# Predictions of a model fitted to DFT for possibly hypothetical materials (not calculations)

rhombohedral K2Si2H7 (space group R3) / ML-r2SCAN meta-GGA / double refraction: 0.042
rhombohedral Zn3FeRhO6 (space group R3m) / ML-r2SCAN meta-GGA / max. phononic bandgap width: 9 cm^-1
rhombohedral Y5Hf5ScCuSe8 (space group R-3) / ML-r2SCAN+rVV10 / R(650 nm): 47.3 %
tetragonal Nb4AgMn5 (space group P4/mmm) / ML-r2SCAN meta-GGA / Fermi-level density of states: 0.509 per eV per atom
AlV3O6 (space group C2/m) / ML-r2SCAN+rVV10 / net magnetization: 0.001 T
trigonal Hg2SeS (space group P3m1) / ML-r2SCAN meta-GGA / Young's modulus E: 33.2 GPa
trigonal K3CaHg2F9 (space group P-3m1) / ML-r2SCAN meta-GGA / Eg (r2SCAN, no SOC): 2.64 eV
orthorhombic Y4Hf3Sn (space group Pmm2) / ML-r2SCAN meta-GGA / imaginary part of the interband dielectric function at 2 eV: 17.7